Machine-learning estimates, not calculations

Task: estimate the surrogate r²SCAN+rVV10 result for hexagonal LaCu$_{2}$(0001) on a tetragonal Ag$_{4}$SiO$_{4}$(101) substrate (remark: this method failed a lab check: work of separation).
Answer: work of separation 3.74 J/m²

Task: estimate the surrogate r²SCAN+rVV10 result for cubic ThSe(100) on a tetragonal Cu$_{2}$ZnGeTe$_{4}$(100) substrate (remark: this method failed a lab check: work of separation).
Answer: work of separation 0.98 J/m²

Task: estimate the surrogate r²SCAN+rVV10 result for cubic Ir(111) on a hexagonal BeO(0001)A substrate (remark: this method failed a lab check: work of separation).
Answer: work of separation 1.91 J/m²

Q: What does surrogate r²SCAN+rVV10 give for orthorhombic YGe(001) on a cubic TiC(100) substrate?
A: The work of separation is 1.73 J/m².

Task: estimate the surrogate r²SCAN+rVV10 result for Li(110) in contact with rock salt-structured HfN(110) (remark: this method has passed no lab check, and failed one on pairs that react).
Answer: work of separation 2.42 J/m²

Q: What does surrogate r²SCAN+rVV10 give for cubic SrPd$_{2}$(111) on a cubic ZnAl$_{2}$O$_{4}$(111) substrate (remark: this method failed a lab check: work of separation)?
A: The work of separation is 3.03 J/m².

Task: estimate the surrogate r²SCAN+rVV10 result for TaN(10$\bar{1}$0) [P$\bar{6}$m2] on a tetragonal Ba$_{2}$CaWO$_{6}$(112) substrate (remark: this method failed a lab check: work of separation).
Answer: work of separation 1.47 J/m²

Q: What does surrogate r²SCAN+rVV10 give for orthorhombic TiB(001) on a cubic Ir$_{2}$P(100) substrate?
A: The work of separation is 6.02 J/m².

Q: What does surrogate r²SCAN+rVV10 give for cubic Y$_{2}$C$_{3}$(110) on a tetragonal FeNi(100) substrate?
A: The work of separation is 2.81 J/m².

Task: estimate the surrogate r²SCAN+rVV10 result for tetragonal NbP(103) on a tetragonal Dy$_{2}$O$_{2}$Te(101) substrate (remark: this method failed a lab check: work of separation).
Answer: work of separation 1.13 J/m²

Q: What does surrogate r²SCAN+rVV10 give for cubic CuAu$_{3}$(111) on a monoclinic Nb$_{2}$O$_{5}$(100) substrate (remark: this method failed a lab check: work of separation)?
A: The work of separation is 0.89 J/m².

Task: estimate the surrogate r²SCAN+rVV10 result for orthorhombic HfSi$_{2}$(021) on a cubic Au(111) substrate.
Answer: work of separation 2.37 J/m²

Task: estimate the surrogate r²SCAN+rVV10 result for cubic PrPt$_{2}$(110) on a tetragonal NbGa$_{3}$(001) substrate.
Answer: work of separation 3.09 J/m²

Task: estimate the surrogate r²SCAN+rVV10 result for orthorhombic Pd$_{3}$B(010) on a rhombohedral KHoS$_{2}$(10$\bar{1}$4) substrate (remark: this method failed a lab check: work of separation).
Answer: work of separation 1.24 J/m²

Task: estimate the surrogate r²SCAN+rVV10 result for tetragonal TaRu(101) on a cubic CaS(100) substrate (remark: this method failed a lab check: work of separation).
Answer: work of separation 1.15 J/m²

Task: estimate the surrogate r²SCAN+rVV10 result for Pnma IrSi(101) on R-3m AgScO2(0001) (remark: this method failed a lab check: work of separation).
Answer: work of separation 2.02 J/m²

Task: estimate the surrogate r²SCAN+rVV10 result for orthorhombic PtGe(001) on an orthorhombic BaSiO$_{3}$(001) substrate (remark: this method failed a lab check: work of separation).
Answer: work of separation 0.98 J/m²

Q: What does surrogate r²SCAN+rVV10 give for cubic LuPd(110) on a tetragonal NbP(101) substrate?
A: The work of separation is 3.12 J/m².

Task: estimate the surrogate r²SCAN+rVV10 result for orthorhombic Y$_{4}$C$_{5}$(100) on a tetragonal CoPt(100) substrate.
Answer: work of separation 2.46 J/m²

Q: What does surrogate r²SCAN+rVV10 give for Pm-3m HoTl(100) on Pm-3m HfRu(100)?
A: The work of separation is 4.04 J/m².

Task: estimate the surrogate r²SCAN+rVV10 result for F-43m ScPdSb(100) on Cmce Ba2PdF6(100).
Answer: work of separation 1.65 J/m²

Task: estimate the surrogate r²SCAN+rVV10 result for P-3m1 ZrTe2(0001) on P63/mmc MnAs(10-11).
Answer: work of separation 0.66 J/m²

Task: estimate the surrogate r²SCAN+rVV10 result for Pnma NiGe(001) on P4/nmm WO3(001) (remark: this method failed a lab check: work of separation).
Answer: work of separation 0.72 J/m²

Q: What does surrogate r²SCAN+rVV10 give for cubic CaS(100) on a tetragonal Ag$_{2}$ZnSnS$_{4}$(001) substrate?
A: The work of separation is 0.77 J/m².